Machine-learning estimates, not calculations

estimated r²SCAN+rVV10 predicts that R32 Ni3Se2(10-11) on P6322 Ni3N(11-21) has a work of separation of 1.98 J/m². estimated r²SCAN+rVV10 gives Fm-3m NiSi2(111) on Pn-3m Cu2O(111) (remark: this method failed a lab check: work of separation) a work of separation of 2.06 J/m². estimated r²SCAN+rVV10 gives Fd-3m MgRh2O4(100) on P4/nmm AgLaOS(001) a work of separation of 2.11 J/m².